crystal & space group & theory & lowest plasmon [eV] \\
\hline
Ca$_{2}$Pt$_{4}$Zn$_{3}$Ge & No. 115 & ML-r²SCAN & 12.2 \\
Ca$_{2}$GeGa$_{2}$ & No. 12 & ML-r²SCAN & 13.1 \\